Machine-learning estimates, not calculations

{"formula": "ordered zinc-blende Si0.5Ge0.5", "case": "interstitial bismuth diffusion, q = -1", "xc": "ML-estimated r2SCAN meta-GGA", "migration barrier [eV]": 1.26}
{"formula": "4H-SiC", "case": "interstitial molybdenum diffusion, q = +4", "xc": "ML-estimated HSE06 hybrid DFT", "migration barrier [eV]": 2.76}
{"formula": "ZrO2", "sg": "P42/nmc", "case": "Ti migration by the interstitial mechanism, tetragonal, charge 0", "xc": "estimated HSE06 hybrid DFT", "migration barrier [eV]": 1.98}
{"formula": "zinc-blende ZnS", "case": "interstitial ruthenium diffusion, q = +4", "xc": "estimated HSE06 hybrid DFT", "migration barrier [eV]": 1.66}